Throughout this document, values are a machine-learned model's estimates of what the named functional would produce, not calculations or measurements. Some random noise has been added.

With exchange and correlation described by surrogate r2SCAN, the dopant segregation energy (best interface site relative to the semiconductor interior, negative if the interface is preferred) for Te occupying one Si site where amorphous Sc0.9Hf0.1O1.55 meets Si(001) (remark: an idealized interface; a learned potential made the glass) is -0.5 eV.
The surrogate r2SCAN value of the energy of segregation (dopant at the optimal interface site minus dopant in the semiconductor) for the amorphous HfSiO4/Si(001) interface with an extra Ta atom between lattice sites (remark: an idealized interface; a learned potential made the glass) is about 0.3 eV.
Within surrogate r2SCAN, the interface segregation energy (referenced to the dopant inside the semiconductor, negative if the best interface site attracts it) for the HfRu (relaxed from COD 1538250)/Si(001) heterointerface hosting the B-on-Si substitution (remark: an idealized interface) comes to -1.4 eV.
For the Cr_i defect placed at the TiPt3-on-Si(001) interface (remark: an idealized interface), the surrogate r2SCAN segregation energy (final minus initial energy as the dopant leaves the semiconductor interior for the best interface site) is -1.2 eV.
The interfacial segregation energy that surrogate r2SCAN assigns to an interface between amorphous Si0.7Ge0.3O2 and Si(001) containing Ge occupying one Si site (remark: an idealized interface; a learned potential made the glass) is 0.0 eV.
Next is substitutional In on the Ge site at the interface between FeGe and Ge(001) (remark: an idealized interface), where surrogate r2SCAN puts the bulk-to-interface transfer energy (dopant energy at the best interface site minus that in the semiconductor) at -1.0 eV.
The surrogate r2SCAN value of the interfacial segregation energy for Zn on a host lattice site in the interfacial region of CoSi2 (fluorite type)/SiGe(001) (remark: an idealized interface) is -0.7 eV.
Within the surrogate r2SCAN approximation, the solute segregation energy (energy with the dopant at its preferred interface site less that with it in the semiconductor) for substitutional S at the interface of ScGa3 (relaxed from COD 1523115) on Si(110) (remark: an idealized interface) takes the value -2.30 eV.
Note on the Pt interstitial at the interface that SiGe(110) forms with TaB2 (AlB2 type) (remark: an idealized interface): interfacial dopant segregation energy with surrogate r2SCAN is -2.4 eV.
Property: interfacial segregation energy (energy at the preferred interface site, taking the semiconductor interior as zero); system: interstitial Au located at the Ge(001)/amorphous AlLaO3 boundary (remark: an idealized interface; a learned potential made the glass); surrogate r2SCAN value: about -0.9 eV.
[surrogate r2SCAN] The bulk-to-interface segregation energy for the amorphous Tm0.9Zn0.1O1.45/Ge(001) heterointerface hosting As on the Ge sublattice (remark: an idealized interface; a learned potential made the glass) is -0.44 eV.
When IrGe (MnP type) on SiGe(110) with Bi occupying one Si site at the interface (remark: an idealized interface) is treated with surrogate r2SCAN, the interfacial dopant segregation energy is -1.8 eV.
What does surrogate r2SCAN give for the best-site segregation energy of a single vanadium interstitial at the interface between CaGe and Si(110) (remark: an idealized interface)? -0.89 eV.
Q: What is the surrogate r2SCAN interface segregation energy (lowest-energy interface site minus semiconductor bulk site) for the amorphous Si0.7Ge0.3O2/Si(001) heterointerface hosting the P_Si substitutional defect (remark: an idealized interface; a learned potential made the glass)? A: -0.85 eV.
Based on surrogate r2SCAN, the segregation energy (negative when the best interface site is more stable than a site inside the semiconductor) for interstitial Pd at the interface that Ge(111) forms with PdGe (remark: an idealized interface) is estimated at -2.0 eV.
